Surrogate-model predictions for known or invented materials (not first-principles results)

| compound | symmetry | system | method | remark | result |
|---|---|---|---|---|---|
| Tl(0001) on Li-ended LiAlO2(101) (γ-LiAlO2 structure) | - | - | ML-r²SCAN+rVV10 | this method failed a lab check | work of interfacial separation per unit area 0.39 J/m^2 |
| Zr4C3Br2(11-20) surface | P-3m1, trigonal | - | ML-r²SCAN+D4 | - | work function φ 3.63 eV |
| Y3N2F2(11-20) surface | R-3m, rhombohedral | - | ML-r2SCAN | - | ΔE_CH3* (r2SCAN) -0.13 eV |
| In2GaRuO6 | I4, tetragonal | neutral oxygen monovacancy (V_{O}), O-rich growth conditions | ML-r2SCAN | - | formation enthalpy 3.78 eV |
| Ba3V13Al8Ru8O48 | R3m, rhombohedral | - | ML-r2SCAN | - | incompressibility 212 GPa |
| Ag3NbS4 | P-43m, cubic | interstitial hydrogen (H_{i}) | ML-r²SCAN+rVV10 with HSE06 band edges | further charges may be stable | acceptor level (0/-1) above Ev 1.76 eV |
| MgZrNiIr | F-43m | - | ML-r2SCAN | - | plasma frequency 5.07 eV |
| IrTe2/single-layer h-BN | - | - | ML-r²SCAN+rVV10 | - | unrelaxed interfacial cleavage energy 0.25 J/m^2 |